Machine-learning estimates, not calculations

## P21/c Co2Al9(011) on R-3m MgCN2(01-12)
ML-predicted r2SCAN+rVV10 results
remark: this method failed a lab check: work of separation
work of separation: 0.8 J/m²

## LaMg(100)/FeCo(110) stack
ML-predicted r2SCAN+rVV10 results
work of separation: 3 J/m²

## Gd3BiO3(001)/GeAsSe(001) stack
ML-predicted r2SCAN+rVV10 results
work of separation: 0.55 J/m²

## BiOCl(001) (matlockite type)–Ba(110) interface
ML-predicted r2SCAN+rVV10 results
remark: this method failed a lab check: a work of adhesion's change between two substrates
work of separation: 0.94 J/m²

## Im-3m Li(111) on Fm-3m Th(100)
ML-predicted r2SCAN+rVV10 results
work of separation: 1.23 J/m²

## MgTiO3(0001)/ScAlO3(110) stack
ML-predicted r2SCAN+rVV10 results
work of separation: 2.21 J/m²

## BaBiO3(111)/Te(10-10) stack
ML-predicted r2SCAN+rVV10 results
work of separation: 0.74 J/m²

## Fm-3m Ca(100) on F-43m VFeSb(100)
ML-predicted r2SCAN+rVV10 results
remark: this method failed a lab check: work of separation
work of separation: 2.25 J/m²

## Nb3Au(111)/Y2C(0001) stack
ML-predicted r2SCAN+rVV10 results
work of separation: 2.68 J/m²

## P-3m1 MgCl2(0001) on P63mc BeO(0001)A
ML-predicted r2SCAN+rVV10 results
work of separation: 0.28 J/m²

## Ga(001)/Ni3Sn4(20-1) stack
ML-predicted r2SCAN+rVV10 results
work of separation: 1.83 J/m²

## Nb5Se4(110)/LaZn5(11-21) stack
ML-predicted r2SCAN+rVV10 results
work of separation: 1.52 J/m²